Estimates, from a fitted model

compound | ML-estimated fundamental band gap [eV]
PdNa2F6: 2.64
Pr5N9 (space group P21/c, monoclinic): 1.05
Fe6S5Cl2: 1.18
Ru0.92W0.08Cl2O: 1.12
HLi5N2: 2.90
Au2InS4Cl: 1.62
La3Ba6I19: 3.35
Ba3B2O6: 5.45
Co0.8Sn0.2Ta2O5.85N0.1 (space group P42/mnm): 2.88
Ag3Sb0.66As0.34S3: 1.92
K2H2SeO5: 5.27
SnK2BaO4: 3.79
CeCd3Sb3 (space group P63/mmc): 0.21
Bi0.3Dy0.7VO4: 2.82
Al0.2In0.8Sb: 0.55
Pb0.2Ca0.8Se: 2.12
Al0.306Cr0.034Ga1.52In0.14O3: 4.68
LiBrO3: 5.66
Sc1.3Sb0.7Te2S: 0.61
InBa2NaS4: 3.09
K3SH: 3.77
ErBrO: 5.59
Sn2Ce2K4GeO11: 3.18
Fe3PrB4O12: 2.58